# Values estimated by a neural network

ML-r²SCAN and PBEsol+U gives Cu2MnSnS4 in Pmn21 a largest longitudinal component of the piezoelectric stress tensor in any direction of 0.27 C m⁻².
ML-r²SCAN predicts that SrCaSc$_4$O$_8$ in R3m, No. 160 has a zero-point energy of 63.2 meV/atom.
ML-r²SCAN+rVV10 shifted to the HSE06 gap predicts that ScTlSi3S8 in P2 has an index of refraction n for 589 nm light of 2.46.
ML-r²SCAN+rVV10 gives V$_{Se}^{0}$ in Tl$_2$YCuSe$_3$ in P6$_3$/mmc, No. 194 a change in net spin moment caused by a single vacancy of -0.001 Bohr magnetons.
ML-r²SCAN predicts that Ta$_2$Ni$_3$Pt in R$\bar{3}$m, No. 166 has a plasmonic quality factor −ε$_1$/ε$_2$ at 633 nm of 0.13.
ML-r²SCAN predicts that PtAu$_6$In in C222$_1$, No. 20 has an electronic density of states N(E$_F$) with SO coupling of 0.316 per eV per atom.
ML-r²SCAN predicts that Rh3SnC in I4/mcm has an imaginary relative permittivity (2nk) at 633 nm of 23.1.
ML-HSE gives Sm$_2$(SeO$_3$)$_3$ in P$\bar{1}$, No. 2 a R (below E$_g$) of 0.082.
ML-r²SCAN with HSE06 band edges gives Ca$_{Hg}$ in Hg$_2$Ge$_2$AsP$_3$ in C2, No. 5 (remark: further charges may be stable) a (1+/0) charge transition level below the CBM of 0.55 eV.
ML-r²SCAN+rVV10 gives BaCeAuTe2S in Cmcm an estimated direct band gap with SOC of 0.58 eV.
ML-r²SCAN gives HfRh$_2$Al$_2$ in P4/nmm, No. 129 an ε$_2$^inter(0.75 eV) of 43.6.
ML-r²SCAN+rVV10 gives CoAu2Te5 in P21/m a cell volume per atom of 25.6 Å^3/atom.